Estimated by a model fitted to DFT

quartz (SiO2) (space group P3221), Cu_i interstitial next to interstitial O / estimated HSE06 / association energy for Cu_i(+1) + O_i(-2) → Cu_i–O_i(-1) 3.06 eV
wurtzite GaN (space group P63mc), nearest-neighbour pair of Sn on the Ga sublattice and the Mn interstitial / ML-estimated HSE06 / complex binding energy for total charge 0 0.1 eV
monoclinic HfO2, F_O-P_Hf pair / ML-HSE06 (remark: shallow levels aren't counted) / thermodynamic charge transition level (0/-2) from the valence band 4.76 eV
monoclinic ZrO2, Al interstitial [+1] / ML-predicted r2SCAN / long-range migration barrier 2.43 eV
α-Al2O3, Li on Al's site next to interstitial C / ML-estimated HSE06 (remark: shallow levels aren't counted) / +3/+2 level, VBM-referenced 0.59 eV
beta-Ga2O3 (space group C2/m), Ga atom at an interstitial site next to interstitial Li / ML-HSE06 (remark: shallow levels aren't counted) / position of the +4/+2 level above the VBM 3.21 eV
cubic Y2O3 (space group Ia-3), Nb_Y-Cl_i pair / ML-predicted HSE06 (remark: shallow levels aren't counted) / +3/+2 ionization level above the VBM 1.49 eV
2H-AlN, substitutional P on the Al site directly beside the Be-on-Al substitution / surrogate HSE06 / binding energy of the neutral pair 3.32 eV
germanium, complex of one N atom in place of a host Ge atom and Zn substituting for Ge at nearest-neighbour separation / ML-estimated HSE06 / binding energy (positive if they attract) (N_Ge(+1) + Zn_Ge(-2) → N_Ge–Zn_Ge(-1)) 1.41 eV
silicon, Ti_Si-V_Si pair in charge state -2 / estimated r2SCAN / kinetic barrier to long-range diffusion 1.75 eV
zinc-blende GaAs (space group F-43m), vacancy of As next to interstitial Ni / estimated HSE06 (remark: shallow levels aren't counted) / location of ε(0/-1) above the valence band edge 0.77 eV
A-type La2O3, phosphorus substituting for oxygen next to silicon in place of one lanthanum atom / ML-predicted HSE06 / binding energy (positive if they attract) (Fermi level at mid-gap) 1.37 eV
WSe2 (space group P63/mmc), Hf atom at an interstitial site in charge state +2, bulk 2H / ML-predicted r2SCAN / migration barrier 1.73 eV
bulk 2H-WS2, 1NN complex of the Mn_W substitutional defect with Se at a site normally held by S / surrogate HSE06 / charge-conserving binding energy for Mn_W(+1) + Se_S(0) → Mn_W–Se_S(+1) -0.04 eV
Hf0.5Zr0.5O2 in hafnia's polar orthorhombic form, with Hf and Zr in alternate (001) planes, W_Hf substitution beside a Na_Hf substitution / ML-estimated HSE06 (remark: shallow levels aren't counted) / energy of the +1/-1 transition above the valence band top 1.21 eV
tetragonal SrTiO3 (space group I4/mcm), As_Ti substitution paired with arsenic on the titanium site / ML-predicted HSE06 / complex binding energy with E_F at the conduction band's bottom 0.01 eV
InGaZnO4 (space group P2/m), Na at a site normally held by Ga directly beside a single Zn atom replacing Ga, an ordered alloy / surrogate HSE06 (remark: shallow levels aren't counted) / transition level below conduction band (0/-1) 2.16 eV
zinc-blende CdTe (space group F-43m), Br_Te-Sn_Cd complex / ML-predicted HSE06 / binding energy when E_F lies at mid-gap 0.17 eV
bixbyite In2O3, P-on-In substitution in the first coordination shell of C occupying one O site / surrogate HSE06 (remark: shallow levels aren't counted) / +6/+5 thermodynamic level (from VBM) 1.37 eV
wurtzite BeO, nearest-neighbor pair of an extra, interstitial chromium atom and substitutional tellurium on the oxygen sublattice / ML-estimated HSE06 / binding energy in the neutral charge state 1.13 eV
bcc Nb, P(Nb) diffusing via V(Nb) / ML-r2SCAN / activation energy for migration 1.07 eV
bulk hexagonal BN, nearest-neighbour pair of a single Ni interstitial and substitutional Ge on the B site / estimated HSE06 / binding energy of the pair in charge state -1 1.17 eV
ZnO (space group P63mc), Si_Zn-V_Zn pair carrying total charge -2, wurtzite / ML-HSE06 / long-range migration barrier 1.8 eV
rutile SnO2 (space group P42/mnm), N_O-F_i complex / ML-HSE06 (remark: shallow levels aren't counted) / location of ε(+5/+4) above the valence band edge 0.21 eV
zinc-blende InP, N occupying one P site with the F_P substitutional defect as its nearest neighbour / ML-estimated HSE06 / binding energy (Fermi level at mid-gap) 0.23 eV
3C-SiC, Be in place of one C atom paired with a Cr interstitial / estimated HSE06 / reaction energy gain for Be_C(-1) + Cr_i(+1) → Be_C–Cr_i(0) 3.07 eV
argutite (GeO2), single Na interstitial and the Li interstitial side by side / ML-HSE06 (remark: shallow levels aren't counted) / +2/0 ionization level above the VBM 3.71 eV
rock-salt MgO, Be on Mg's site next to C on O's site / ML-predicted HSE06 / binding energy with pair and constituents neutral 1.07 eV
diamond (C), 1NN complex of substitutional Sn on the C site with Te occupying one C site / surrogate HSE06 / binding energy with pair and constituents neutral -1.21 eV
cubic GaSb, first-neighbour pair formed by Na at a site normally held by Ga and a single Zn atom replacing Ga / ML-predicted HSE06 / pair binding energy at total charge -2 -0.11 eV
bulk 2H-MoS2, Ca on Mo's site next to interstitial Fe / ML-estimated HSE06 / fixed-charge binding energy (q = -1) 1.14 eV
ZrN, Zn on the Zr site paired with a Zr vacancy, rock-salt / surrogate r2SCAN / energy barrier for diffusion (excluding formation) 3.45 eV